Estimated by a model fitted to DFT

Cmcm NiB(110) on P6/mmm TaB2(0001) was studied in ML-estimated r2SCAN+rVV10, where its ideal work of separation (W_sep) equals 4.88 J m⁻². Within ML-estimated r2SCAN+rVV10, the Zr3Te(101)/Co2Al9(101) interface is found to have an ideal work of separation (W_sep) of 2.79 J m⁻². the ZrS(001)/ScF3(100) interface was studied in ML-estimated r2SCAN+rVV10 (remark: this method failed a lab check: work of separation), where its ideal work of separation (W_sep) equals 0.64 J m⁻². the Ru5Si3(110)/BaMgF4(010) interface was studied in ML-estimated r2SCAN+rVV10 (remark: this method failed a lab check: work of separation), where its ideal work of separation (W_sep) equals 0.78 J m⁻². the ScNi2(100)/VP(10-10) interface was studied in ML-estimated r2SCAN+rVV10, where its ideal work of separation (W_sep) equals 3.35 J m⁻². P6/mmm ThNi2(10-11) on Im-3m Na(100) was studied in ML-estimated r2SCAN+rVV10, where its ideal work of separation (W_sep) equals 0.85 J m⁻². Within ML-estimated r2SCAN+rVV10, the Cu2HgSiTe4(001)/Cu2CdGeTe4(001) interface is found to have an ideal work of separation (W_sep) of 0.6 J m⁻². Within ML-estimated r2SCAN+rVV10, the Mo3Te4(10-11)/TaON(100) interface (remark: this method failed a lab check: work of separation) is found to have an ideal work of separation (W_sep) of 0.71 J m⁻². Pt(001) on Zr-ended ZrB2(0001) (aluminium diboride structure) was studied in ML-estimated r2SCAN+rVV10 (remark: this method has passed no lab check, and failed one on pairs that react), where its separation work equals 6.65 J m⁻². the MgAl2C2(0001)/KLaO2(0001) interface was studied in ML-estimated r2SCAN+rVV10, where its ideal work of separation (W_sep) equals 0.17 J m⁻². the BaMoO3(100)/SrTiO3(100) interface was studied in ML-estimated r2SCAN+rVV10 (remark: this method failed a lab check: work of separation), where its ideal work of separation (W_sep) equals 2.89 J m⁻². Within ML-estimated r2SCAN+rVV10, the AlB2(10-12)/Y2BiO2(001) interface is found to have an ideal work of separation (W_sep) of 2.61 J m⁻². the TmAu(111)/AuSn(10-10) interface was studied in ML-estimated r2SCAN+rVV10, where its ideal work of separation (W_sep) equals 2.3 J m⁻². Within ML-estimated r2SCAN+rVV10, Bi(0001)/Si3N4(10−10) (β-silicon nitride type) (remark: this method failed its lab check) is found to have a separation work of 0.65 J m⁻². Within ML-estimated r2SCAN+rVV10, P4/nmm ZrSiS(001) on I-42d CuBS2(101) (remark: this method failed a lab check: work of separation) is found to have an ideal work of separation (W_sep) of 0.59 J m⁻². Within ML-estimated r2SCAN+rVV10, the TiC(100)/tetragonal PbTiO3(100) interface (remark: this method failed a lab check: work of separation) is found to have an ideal work of separation (W_sep) of 1.45 J m⁻². Within ML-estimated r2SCAN+rVV10, Pd(001)/N-terminated ε-Fe2N-structured Ta2N(0001) (remark: this method has passed no lab check, and failed one on pairs that react) is found to have a separation work of 2.66 J m⁻². the CuAu(101)/ZnCO3(10-14) interface was studied in ML-estimated r2SCAN+rVV10 (remark: this method failed a lab check: work of separation), where its ideal work of separation (W_sep) equals 0.76 J m⁻². Ir(111) on Si-ended Ti3SiC2(0001) (312 MAX structure) was studied in ML-estimated r2SCAN+rVV10 (remark: this method has passed no lab check, and failed one on pairs that react), where its separation work equals 4.93 J m⁻². Cmcm HfTe5(010) on P-3m1 MgBr2(0001) was studied in ML-estimated r2SCAN+rVV10 (remark: this method failed a lab check: work of separation), where its ideal work of separation (W_sep) equals 0.16 J m⁻². Pna21 BeSiN2(010) on R-3m La2GeI2(0001) was studied in ML-estimated r2SCAN+rVV10, where its ideal work of separation (W_sep) equals 0.27 J m⁻². Within ML-estimated r2SCAN+rVV10, the Ti5Se4(110)/Nb3B2(111) interface is found to have an ideal work of separation (W_sep) of 2.71 J m⁻². the Ge(110)/TlInS2(10-12) interface was studied in ML-estimated r2SCAN+rVV10, where its ideal work of separation (W_sep) equals 1.03 J m⁻². Within ML-estimated r2SCAN+rVV10, the NbAs2(001)/TaB(001) interface is found to have an ideal work of separation (W_sep) of 3.73 J m⁻². Within ML-estimated r2SCAN+rVV10, the ZnGa2S4(100)/rhombohedral Ga2O3(01-12) interface is found to have an ideal work of separation (W_sep) of 0.38 J m⁻². the tetragonal GeO2(110)/Ge(110) interface was studied in ML-estimated r2SCAN+rVV10, where its ideal work of separation (W_sep) equals 1.31 J m⁻². the Ti2C(110)/Nb5Se4(100) interface was studied in ML-estimated r2SCAN+rVV10, where its ideal work of separation (W_sep) equals 2.4 J m⁻². Within ML-estimated r2SCAN+rVV10, the BaH2(001)/Pb3O4(110) interface is found to have an ideal work of separation (W_sep) of 0.71 J m⁻². Within ML-estimated r2SCAN+rVV10, Li(110)/Si-terminated 312 MAX-structured Ti3SiC2(0001) (remark: this method has passed no lab check, and failed one on pairs that react) is found to have a separation work of 2.39 J m⁻². Within ML-estimated r2SCAN+rVV10, the YNi2(110)/HfSe3(10-1) interface (remark: this method failed a lab check: work of separation) is found to have an ideal work of separation (W_sep) of 2.85 J m⁻². the Sb2S3(101)/NaCl(100) interface was studied in ML-estimated r2SCAN+rVV10, where its ideal work of separation (W_sep) equals 0.2 J m⁻². Tl(0001) on Ni2Si(100) (Co2Si structure) was studied in ML-estimated r2SCAN+rVV10 (remark: this method has passed no lab check, and failed one on pairs that react), where its separation work equals 1.73 J m⁻².